# Values estimated by a neural network for possibly hypothetical materials (not simulated directly)

Ga2Te3 (R-3c), (11-20) surface; ML-DFT (r2SCAN); r²SCAN ΔE_ads(H) 0.22 eV
Cu3SiTe(100) surface (P213); an ML model of the study of adsorption in HSE06+D4 (starting from r2SCAN+rVV10's structures); adsorption energy ΔE_H calculated with HSE06+D4 -0.28 eV
AuSi2(110) surface (Fm-3m); ML-RPBE; RPBE Ead(CO) -0.33 eV
Ru2Cu3Zn (R-3m), (0001) surface; an ML model of the study of adsorption in HSE06 (starting from r2SCAN+rVV10's structures); S adsorption energy (HSE06) -1.24 eV
TiMnO4(101) surface (Pnnm); an ML model of the study of adsorption in HSE06+D4 (starting from r2SCAN's structures); CO adsorption energy (HSE06+D4) -0.82 eV
ordered CoAs0.125P0.875(100) surface (P213); ML-RPBE; energy of hydrogen adsorption with the revised Perdew–Burke–Ernzerhof (RPBE) functional -0.16 eV
LiCu3SrTh2Te7 (P1), (100) surface; ML-RPBE; energy of hydrogen adsorption with the revised Perdew–Burke–Ernzerhof (RPBE) functional 0.68 eV
Bi3IrS4(100) surface (P-42m); ML-RPBE; energy of hydrogen adsorption with the revised Perdew–Burke–Ernzerhof (RPBE) functional -0.15 eV